# Surrogate-model predictions

1. melt-quenched amorphous Al0.42Sc0.33Si0.25O1.625: ML-r2SCAN (remark: a learned potential made the glass) energy of formation -3.25 eV per atom
2. amorphous Ta48Al33La19 oxide: ML-r2SCAN (remark: a learned potential made the glass) energy of formation -3.17 eV per atom
3. melt-quenched amorphous As6S56Sb11Se23Si4: ML-r2SCAN+D3 (remark: a learned potential made the glass) energy of formation -0.07 eV per atom
4. amorphous Sb35As3S37Se25: ML-r2SCAN+D3 (remark: a learned potential made the glass) energy of formation -0.18 eV per atom
5. melt-quenched amorphous As15Ge4Sb20Se61: ML-r2SCAN+D3 (remark: a learned potential made the glass) energy of formation -0.12 eV per atom
6. melt-quenched amorphous As37Se51Ta12: ML-r2SCAN+D3 (remark: a learned potential made the glass) energy of formation -0.23 eV per atom
7. melt-quenched amorphous Y0.51Si0.22Mg0.15Sr0.12O1.475: ML-r2SCAN (remark: a learned potential made the glass) energy of formation -3.42 eV per atom
8. melt-quenched amorphous Ga36Sb13Te51: ML-r2SCAN+D3 (remark: a learned potential made the glass) energy of formation -0.24 eV per atom